Surrogate-model predictions

Formula & Space group & System & Method & Remark & Result \\
\hline
theta-aluminium oxide & - & (I$_{O}$ + La$_{Al}$) complex & ML-predicted HSE06 & shallow levels aren't counted & E(+/-) - E$_{VBM}$ 6.06 eV \\
monoclinic hafnium dioxide & P2$_{1}$/c & (Lu$_{Hf}$ + Sn$_{Hf}$) complex & surrogate HSE06 & shallow levels aren't counted & E(0/-) - E$_{VBM}$ 0.58 eV \\
4H-carborundum & - & (Al$_{Si}$ + N$_{Si}$) complex & surrogate HSE06 & - & complex binding energy (isolated defects minus complex) for Al$_{Si}$ (q = -1) + N$_{Si}$ (q = 0) ⇌ (Al$_{Si}$–N$_{Si}$) (q = -1) 0.28 eV \\
GaN (gallium(III) nitride) & - & (Be$_{Ga}$ + Cu$_{i}$) complex & surrogate HSE06 & shallow levels aren't counted & E(+/0) - E$_{VBM}$ 1.34 eV \\